# Surrogate-model predictions for real and hypothetical materials (not calculations)

Formula, Symmetry, System, Theory, Remark, Result
cubic Co2MnSi(211) contact to cubic PbS(100), -, -, ML-r2SCAN+rVV10 with HSE06 band edges, this method failed a lab check, electron barrier -0.17 eV
β-Al0.5In0.25Ga1.25O3/β-In0.5Ga1.5O3 on β-AlGaO3(−201), -, -, an ML model of a dielectric-dependent hybrid + SOC, this method failed a lab check, electron barrier from the first layer into the second -0.50 eV
BaO9Ti4, P321, "diffusion of interstitial Ba, ion charge: 2, path: the easiest", ML-HSE06 on a learned potential's paths, -, migration barrier 2.03 eV
Cd2Tm, P6/mmm, -, ML-r2SCAN, -, phonon-limited resistivity at 300 K 22.2 μΩ cm
a-Ir0.47Ni0.44Ca0.09, -, -, ML-r2SCAN, a learned potential made the glass, formation energy 0.06 eV/atom
cubic LiCl(100) deposited on orthorhombic Ca2SiO4(110), -, -, ML-r2SCAN+rVV10, this method failed a lab check, work of separation 0.67 J/m²
amorphous Si72Ta28 oxide, -, -, ML-r2SCAN, a learned potential made the glass, formation energy -2.92 eV/atom
α-Mg3Sb2(10-11)/rhombohedral CdCN2(11-20), -, -, ML-r2SCAN+rVV10 with HSE06 band edges, -, valence offset (film less substrate) 2.11 eV
Y3Mn5Ni10, P-3m1, -, ML-r2SCAN, -, bulk modulus 126 GPa
InS, P31m, -, ML-r2SCAN+rVV10, without LO-TO splitting, top optical phonon 293 cm-1
orthorhombic CaN2Si, -, "Ir on the N site, in the growth that favours it most", ML-r2SCAN with HSE06 band edges, further charges may be stable, formation energy with Fermi level in mid gap 3.74 eV
non-crystalline K0.83Y0.17Ox, -, -, ML-r2SCAN+rVV10, a learned potential made the glass, Young's modulus 28.9 GPa
RhTe3Ti, Cm, -, ML-r2SCAN+D4, -, estimated band gap 0.00 eV
AlCoMo (110), F-43m, -, ML-r2SCAN, -, work function 4.55 eV
Sc, P63/mmc, dilute Ge solute, ML-r2SCAN, -, heat of solution from its element -1.61 eV
non-crystalline Bi0.79Ti0.21Ox, -, -, ML-r2SCAN, a learned potential made the glass, static dielectric constant 28.1
H4Li2Mg, I41/acd, -, ML-r2SCAN, -, energy of formation -0.32 eV/atom
AsNi, P213, C on the As site, ML-DD-RSH-CAM, further charges may be stable, transition level above valence band (0/-1) 0.20 eV
Ga5InSn4, P4/mmm, -, ML-r2SCAN, -, plasma frequency 9.47 eV
BeZnSi2P4, I-4, -, ML-r2SCAN, -, mean lattice thermal conductivity with one isotope of each element at 300 K by the Boltzmann equation in r2SCAN 43 W/(m K)
Cd7Ge2Mg7Rb2S19, Pna21, -, ML-evGW0, -, estimated band gap 3.93 eV
Ba3La3MnO22Pu3S (100), Cm, from the bulk band edges, ML-HSE06, -, ionization energy 5.91 eV
1L-MoTe2/ZrTe2, -, -, ML-r2SCAN+rVV10 with HSE06 band edges, this method failed a lab check, electron barrier 1.17 eV
orthorhombic Y4C5(010) contact to cubic In2O3(100), -, -, ML-r2SCAN+rVV10 with HSE06 band edges, this method failed a lab check, electron barrier -0.60 eV
Ir, Fm-3m, dilute Ca solute, ML-r2SCAN, -, heat of solution from its element 0.84 eV
Li2B3O2N2F, Cmc21, -, ML-r2SCAN, -, static permittivity 7.2
non-crystalline magnesium tellurium scandium oxynitride (Mg0.43Te0.35Sc0.22O1.062N0.265), -, -, an ML model of a learned potential, -, density 4.16 g/cm³
amorphous Si84P11Y5 oxide, -, -, ML-r2SCAN, a learned potential made the glass, static dielectric constant 4.28
AsKLiNa, Pmn21, -, ML-HSE06 with spin-orbit coupling where it matters, -, mean electron mass 0.183 m_e
F2O3PTi6 (20-1), C2/m, -, ML-r2SCAN, -, work function 3.42 eV
LaInAl2O6, P-1, (001) surface, an ML model of the study of adsorption in HSE06 (starting from r2SCAN's structures), -, adsorption energy of F by HSE06 1.83 eV
In8O15Sn2, C2/c, "neutral O vacancy, O-rich", ML-r2SCAN, -, defect formation energy 3.27 eV